# A fitted model's guesses for known or invented materials

[ML-r2SCAN] manganese iron boride (MnFe2B) (#86): orientation-averaged linear expansion coefficient α(300 K) = 10.3 ppm/K
[ML-r2SCAN] In2 La1 Sb6 Te17 (#166): orientation-averaged linear expansion coefficient α(300 K) = 15.9 ppm/K
[ML-r2SCAN, quasi-harmonic to first order] manganese nickel silicide (MnNiSi2) (#4): average linear CTE at 300 K (r2SCAN) = 11.0 ppm/K
[ML-r2SCAN, quasi-harmonic to first order] SrMgTi2O6 (Cmmm): average linear CTE at 300 K (r2SCAN) = 11.6 ppm/K
[ML-r2SCAN, quasi-harmonic to first order] Zr3Ti3Tl3N2O2 (P-6m2): average linear CTE at 300 K (r2SCAN) = 10.1 ppm/K
[ML-r2SCAN+U] O9 P4 Sr1 (#85): orientation-averaged linear expansion coefficient α(300 K) = 12.7 ppm/K
[ML-r2SCAN, quasi-harmonic to first order] intermetallic Y3AlBa (#221): average linear CTE at 300 K (r2SCAN) = 11.7 ppm/K
[ML-r2SCAN, quasi-harmonic to first order] intermetallic Sr2Nb5RhPb (#12): average linear CTE at 300 K (r2SCAN) = 9.6 ppm/K
[ML-r2SCAN, quasi-harmonic to first order] intermetallic YZrNi8Ga2 (#191): average linear CTE at 300 K (r2SCAN) = 10.9 ppm/K
[ML-r2SCAN, quasi-harmonic to first order] Al1 Ge5 Ni3 Si1 (#71): average linear CTE at 300 K (r2SCAN) = 13.2 ppm/K
[ML-r2SCAN, quasi-harmonic to first order] N1 O8 Sb1 Y2 (#5): average linear CTE at 300 K (r2SCAN) = 9.2 ppm/K
[ML-r2SCAN] Al2 Ge1 (#140): orientation-averaged linear expansion coefficient α(300 K) = 19.4 ppm/K
[ML-r2SCAN+rVV10] RhY2 (Pma2): orientation-averaged linear expansion coefficient α(300 K) = 9.9 ppm/K
[ML-r2SCAN] Ge1 La1 N1 Ru1 (#129): orientation-averaged linear expansion coefficient α(300 K) = 8.0 ppm/K
[ML-r2SCAN, quasi-harmonic to first order] Y2ZrN3 (I4/mmm): average linear CTE at 300 K (r2SCAN) = 7.7 ppm/K
[ML-r2SCAN, quasi-harmonic to first order] gadolinium cobalt oxide (Gd3CoO6) (#36): average linear CTE at 300 K (r2SCAN) = 8.9 ppm/K
[ML-r2SCAN, quasi-harmonic to first order] intermetallic HfTiZn4 (#47): average linear CTE at 300 K (r2SCAN) = 12.2 ppm/K
[ML-r2SCAN] intermetallic Pd2Pt2Cu (#71): orientation-averaged linear expansion coefficient α(300 K) = 11.3 ppm/K
[ML-r2SCAN] C20H20CuN10O8 (#2): orientation-averaged linear expansion coefficient α(300 K) = 18.8 ppm/K
[ML-r2SCAN, quasi-harmonic to first order] intermetallic FePd5Cu2 (#42): average linear CTE at 300 K (r2SCAN) = 13.1 ppm/K
[ML-r2SCAN, quasi-harmonic to first order] TiAuIn (Pnma): average linear CTE at 300 K (r2SCAN) = 12.6 ppm/K
[ML-r2SCAN] C39 Si41 (#8): orientation-averaged linear expansion coefficient α(300 K) = 2.6 ppm/K
[ML-r2SCAN, quasi-harmonic to first order] Nb3Zn (Pm-3n): average linear CTE at 300 K (r2SCAN) = 8.0 ppm/K
[ML-r2SCAN, quasi-harmonic to first order] molybdenum selenide (MoSe) (#194): average linear CTE at 300 K (r2SCAN) = 12.1 ppm/K
[ML-r2SCAN] scandium zirconium nitride (ScZr4N5) (#12): orientation-averaged linear expansion coefficient α(300 K) = 6.9 ppm/K
[ML-r2SCAN+rVV10] Na2LiP (P63/mmc): orientation-averaged linear expansion coefficient α(300 K) = 28.6 ppm/K
[ML-r2SCAN, quasi-harmonic to first order] As6 Be3 La4 O37 Sn6 (#64): average linear CTE at 300 K (r2SCAN) = 3.5 ppm/K
[ML-r2SCAN, quasi-harmonic to first order] Ti2Zn2Mo4Rh2Au (I4/mmm): average linear CTE at 300 K (r2SCAN) = 8.4 ppm/K
[ML-r2SCAN+rVV10, quasi-harmonic to first order] Ba2Ca6Zn3HgO12 (P21/c): average linear CTE at 300 K (r2SCAN) = 12.1 ppm/K
[ML-r2SCAN, quasi-harmonic to first order] strontium niobium oxide (Sr4Nb2O9) (#12): average linear CTE at 300 K (r2SCAN) = 10.0 ppm/K
[ML-r2SCAN, quasi-harmonic to first order] Ti3SnTe6 (P3m1): average linear CTE at 300 K (r2SCAN) = 16.4 ppm/K
[ML-r2SCAN] Mg2CO4 (Pnma): orientation-averaged linear expansion coefficient α(300 K) = 11.5 ppm/K